Crystal & Symmetry & Case & Method & Remark & Result \\
\hline
SrMgTe & R-3m & - & ML-r2SCAN meta-GGA & - & K$_0$ 30.9 GPa \\
ScPt3 on In2AsP(110) & - & - & ML-r2SCAN meta-GGA & - & specific interfacial energy 0.51 J/m2 \\
Rb$_3$KTe$_2$ & P-4m2 & - & ML-r2SCAN+rVV10 & - & effective mass (holes) 5.5 m0 \\
NaAlTa2O7 & P-3 & - & ML-r2SCAN meta-GGA & - & effective mass (holes) 3.7 m0 \\
amorphous Sb41Sr38Y21 oxynitride with 32% N & - & - & ML-r2SCAN meta-GGA & a learned potential made the glass & estimated E$_g$ including tail states 2.35 eV \\
Hf$_3$NiPt$_2$ & Pnma & - & ML-r2SCAN meta-GGA & - & modulus of rigidity (G) 51 GPa \\
LaSc$_3$Cr$_2$O$_9$ & P-3c1 & - & ML-r2SCAN meta-GGA & - & estimated band-gap energy 2.74 eV \\
In$_2$RuTeO$_8$ & Cmmm & - & ML-r2SCAN meta-GGA & - & conduction-band effective mass 7.0 m0 \\
Y$_2$SiO$_5$(20-1) on a Ba$_2$BiSbO$_6$(11-20) substrate & - & - & ML-r2SCAN+rVV10 & this method failed a lab check & work of separation 1.39 J/m2 \\
Dy$_4$O$_4$(HO$_3$)Li & P2$_1$/c & - & ML-r2SCAN meta-GGA & - & conduction-band effective mass 1.24 m0 \\
amorphous Si64Al36 oxynitride with 17% N & - & - & ML-r2SCAN meta-GGA & a learned potential made the glass & formation energy per atom -2.60 eV per atom \\
Hf3ZrO8 & P-1 & Hf and Zr on each other's sites, charge: 0 & ML-r2SCAN meta-GGA & - & E$_f$ (close antisite pair) 0.00 eV \\
bcc molybdenum & - & dilute-limit Ag incorporation & ML-r2SCAN meta-GGA & - & solution energy relative to the elemental solute 1.98 eV \\
BaCo on amorphous Al2O3 & - & - & ML-r2SCAN meta-GGA & a learned potential made the glass; this method failed a lab check & effective workfunction Φ$_{eff}$ 3.23 eV \\
amorphous Hf$_{21.9}$P$_{9.8}$O$_{68.3}$ & - & - & ML-r2SCAN meta-GGA & a learned potential made the glass & static k value 12.0 \\
(001) Fe$_3$PdSi surface & P4mm & - & ML-RPBE & - & ΔE_CH$_3$* (RPBE) 0.78 eV \\
BaNbF7 & #15 & - & ML-r2SCAN meta-GGA & - & effective mass (holes) 11.8 m0 \\
(100) C$_4$H$_6$FeO$_6$ surface & P2$_1$2$_1$2$_1$ & - & ML-r2SCAN+rVV10 & - & IP 3.97 eV \\
Ta$_2$IrS$_6$ & C2/m & - & ML-r2SCAN+rVV10 & - & estimated band-gap energy 0.00 eV \\
TiReNiB2 & #156 & - & ML-GGA-PBEsol & - & estimated band-gap energy 0.00 eV \\
(110) MgCu$_2$Sb surface & Fm-3m & - & ML-r2SCAN meta-GGA & - & electron work function 4.21 eV \\
Mo with N in solid solution (550 K) & - & - & ML-r2SCAN meta-GGA & - & Gibbs free energy of grain boundary segregation -2.17 eV \\
a-SiO$_2$/(Lu,La)O$_x$/a-HfO$_2$ (interlayer with Lu:La = 50:50 and 10.9×10¹⁴ cations cm⁻²) & - & - & ML-r2SCAN meta-GGA & a learned potential made the glass; this method failed a lab check; the HfO2 is largely crystalline & Vth change -0.449 V \\
Al5Zn5Ni4 & P4/mbm & - & ML-r2SCAN meta-GGA & - & modulus of rigidity (G) 59 GPa \\
BaVO$_2$(SeO$_3$)F & Pbca & missing O atom & ML-r2SCAN with HSE06 band edges & further charges may be stable & E(0/+) - E$_{VBM}$ 2.50 eV \\
Cu9Be2Ge4 & I-42m & - & ML-r2SCAN meta-GGA & - & modulus of rigidity (G) 50 GPa \\
HgMoTe$_2$ & P-6m2 & - & ML-HSEsol & - & estimated band-gap energy 0.96 eV \\
VCoGe & Pnma & neutral missing vanadium atom, vanadium chemical potential at its upper limit & ML-r2SCAN meta-GGA & - & defect formation enthalpy ΔH$_f$ 2.09 eV \\
ZrN(100)–single-layer GaS interface & - & - & ML-r2SCAN+rVV10 with HSE06 band edges & this method failed a lab check & n-type barrier height 0.43 eV \\
Ta$_2$C(10-10)/RuAl$_2$(101) interface & - & - & ML-r2SCAN+rVV10 with HSE06 band edges & this method failed a lab check & n-type barrier height 0.76 eV \\
Ba3Ge4Te & I4/mcm & (001) surface & an ML model of the study of adsorption in HSE06 (starting from r2SCAN+rVV10's structures) & - & CO adsorption energy (HSE06) -0.32 eV \\
LiZn$_2$AlTe$_4$ & I-42m & - & ML-r2SCAN and r2SCAN+rVV10 & - & static relative permittivity 9.1 \\